Predictions of a model fitted to DFT for real and hypothetical materials (not simulated directly):

ML-r2SCAN+rVV10 gives Fm-3m Al(110) grown on Pm-3n Nb3Sn(100) a contact potential V_c of 0.47 eV.
ML-r2SCAN+rVV10 gives I4/mmm TiGa3(001) grown on Pnma PtGe(001), fit 2 a contact potential V_c of -0.48 eV.
ML-r2SCAN+rVV10 gives R3m NiS(10-11) grown on Fm-3m TiC(100) a contact potential V_c of 0.69 eV.
ML-r2SCAN+rVV10 predicts that Fm-3m Pt(100) grown on C2/m NbAs2(20-1), fit 2 has a contact potential V_c of 0.75 eV.